Estimates, from a fitted model

For each compound: ML-estimated polycrystalline bulk modulus [GPa]; ML-estimated Debye temperature Θ_D [K]
Ir0.76Os0.24 | 364, 417
HoCo2O5 | 175, 474
V2MgSrNa2O8 | 75, 470
CdBr2O6 | 25.4, 228
Ba0.92Ni4Sb5Sn7 | 84, 264
WGaCu2 | 179, 311
Zn2Mg2Ca5P6 | 58, 413
Li2Hg (Pa-3, cubic) | 31.1, 193
Ru2Sm2Se7 (Fd-3m, cubic) | 88, 252
Cr2CsAs3O12 (P21/c, monoclinic) | 52, 356
Al2CoSi2O8 (C2/c) | 109, 610
Rh8O15 | 256, 519
GdZr2C | 94, 303
Ho2S7Ti2 | 83, 323
Na3PdPtF9 | 41.9, 280
Be3Ga2Si6O18 | 173, 732